Estimates, from a fitted model

For each compound: ML-estimated modulus of compression [gigapascals]; ML-estimated thermal conductivity [W m⁻¹ K⁻¹]; ML-estimated coefficient of linear thermal expansion [10⁻⁶/K]
Mn2Ti3O, 166, 7.8, 10.8
Au13Co (C2/m), 168, 90, 15.8
gallium vanadium sulfide GaVS2, 62, 4.1, 11.8
intermetallic Ce4Al9Ir13, 191, 17, 8.2
GeW2O6, 210, 7.4, 5.5
cerium nitride CeN5 (P6/mmm), 52, 4.1, 18.3
H8CdGa2, 10.2, 2.7, 25.2
silver boride AgB4 (P21/c), 168, 15, 8.2
titanium sulfide TiS4, 21.1, 3.0, 18.4
Al2ZnSiAs4 (I-42m), 75, 14, 5.6
Mn2As2PbO8, 65, 1.7, 10.9
lutetium bismuth germanide LuBi0.05Ge1.95 (Cmcm), 84, 15, 13.8
calcium cobalt rhenium oxide Ca2CoReO6, 171, 2.9, 10.7
Dy6Hf6B4O27, 176, 2.3, 6.6
Zr0.4Sc0.6Cl3.4, 13.2, 1.6, 23.7
cesium nitride CsN, 13.6, 1.2, 32.6